Machine-learning estimates, not calculations

Crystal  Functional  Remark  Interfacial work of separation [J m-2]
cubic YZn (110) on tetragonal SrWO4 (101)  ML-predicted r²SCAN+rVV10  this method failed a lab check: work of separation  1.22
Pm-3m RuAl(100) on Fm-3m SrCl2(111)  ML-predicted r²SCAN+rVV10  this method failed a lab check: work of separation  0.97
Fm-3m YP(100) on Pm-3m BaNbO3(110)  ML-predicted r²SCAN+rVV10  -  1.12
MoSi2-type TaNi2 (001) on hexagonal Ho (0001)  ML-predicted r²SCAN+rVV10  -  3.95